Machine-learning estimates, not calculations

At the surrogate r²SCAN+rVV10 level, a Zr(10-11) [P63/mmc]/YB2(11-20) [P6/mmm] stack shows a work of separation of 3.5 J m-2.
According to surrogate r²SCAN+rVV10, a LuMg(100) [Pm-3m]/RbCaF3(110) [Pm-3m] stack (remark: this method failed a lab check: work of separation) has a work of separation of 1.2 J m-2.
At the surrogate r²SCAN+rVV10 level, a Rh(111) [Fm-3m]/K2SiF6(111) [Fm-3m] stack (remark: this method failed a lab check: work of separation) shows a work of separation of 0.3 J m-2.
At the surrogate r²SCAN+rVV10 level, a PtSb(10-10) [P63/mmc]/Tm(0001) [P63/mmc] stack shows a work of separation of 3 J m-2.